We used a machine-learned model to estimate what the named method would give for every value below; these are not calculations or measurements. Some random noise has been added.

Result for an interstitial B atom and B substituting for In in adjacent positions in the In0.5Ga0.5As, with In and Ga in alternate (001) planes (the real alloy is mostly random) lattice, surrogate HSE06 level, complex binding energy (sum of the two neutral formation energies minus that of the neutral pair): 1.9 eV.
In surrogate r2SCAN, the best-site segregation energy (interface minus semiconductor interior) associated with substitutional In on the Si site where V5Si3 meets SiGe(001) (remark: an idealized interface) is 0.0 eV.
Modelling a film of Cu(001) on MoB(112) (α-MoB structure) with Al at an areal density of 10.4 nm^-2 at the interface (remark: this method has passed no lab check, and failed one on pairs that react) with surrogate r2SCAN+rVV10, one finds that the work of separation after relaxation is about 3.71 J/m2.
Note that the surrogate r2SCAN+rVV10 relaxed film-substrate work of separation for the TiN(001)/tungsten carbide-type TaN(10-10) boundary decorated with 7.1e14 atoms/cm² of C (remark: this method has passed no lab check, and failed one on pairs that react) is about 1.2 J/m2.
Modelling an extra H atom on the monolayer adjacent to Re occupying one Te site in monolayer MoTe2 (remark: all defects neutral) with surrogate HSE06, one finds that the defect-pair binding energy is about 2.21 eV.
Estimated pair stabilization energy (energy saved by combining two neutral defects into a neutral complex) for one Cl atom in an interstitial position in the first coordination shell of Cl substituting for O in rutile SnO2 (surrogate HSE06): 1.8 eV.
With the surrogate r2SCAN functional, the interfacial segregation energy for an extra B atom between lattice sites where Re meets Si(111) (remark: an idealized interface) works out to -3.4 eV.
For one Co atom in an interstitial position at the junction of TaIr3 and Si(110) (remark: an idealized interface), the dopant segregation energy (positive if the dopant prefers the semiconductor interior to every interface site) expected from surrogate r2SCAN is -1.6 eV.
Here the impurity-modified work of separation for a film of Au(001) on W2C(101) (ζ-Fe2N structure) with 9.4 atoms/nm² of P at the interface (remark: not checked against measurements) is given by surrogate r2SCAN as 0.8 J/m2.
Property: relaxed film-substrate work of separation; system: the Ni(111)/Ti-ended 312 MAX-type Ti3AlC2(0001) interface after the addition of Mn at a dose of 3.1e14 cm^-2 (remark: not checked against measurements); surrogate r2SCAN value: 5.11 J/m2.
